Within ML-r2SCAN+rVV10 with HSE06 band edges, a film of Fm-3m BaS(100) on P4/mmm K2PtCl4(111) is found to have a valence-band offset (BaS minus K2PtCl4) of 1.39 eV.
Within ML-r2SCAN+rVV10 with HSE06 band edges, a film of Pm-3m Sr3BiN(100) on F-43m InP(111)B, lattice match 2 is found to have a valence-band offset (Sr3BiN minus InP) of 0.87 eV.
P63/mmc MoTe2(0001) on Pm-3m TlBr(110) was studied in ML-r2SCAN+rVV10 with HSE06 band edges, where its valence-band offset (MoTe2 minus TlBr) equals 0.63 eV.
a film of R-3c TeO3(01-12) on Fm-3m NaF(100) was studied in ML-r2SCAN+rVV10 with HSE06 band edges, where its valence-band offset (TeO3 minus NaF) equals -1.44 eV.